Approximate values from a learned model for materials that may not exist (not simulated directly)

When BeTe(110) covered by RhPb is calculated with ML-r2SCAN with HSE06 band edges (remark: this method failed a lab check), the Schottky barrier Φ_n is 1.9 eV. We ran ML-r2SCAN with HSE06 band edges on ZnO(0001) covered by Ta2Si (remark: this method failed a lab check) and found that its Schottky barrier Φ_n is -0.8 eV. We ran ML-r2SCAN with HSE06 band edges on ZnTe(110) covered by ScNi2Ga (remark: this method failed a lab check) and found that its Schottky barrier Φ_n is 0.7 eV. When MoIr on 3C-SiC(110) is calculated with ML-r2SCAN with HSE06 band edges (remark: this method failed a lab check), the Schottky barrier Φ_n is 0.7 eV.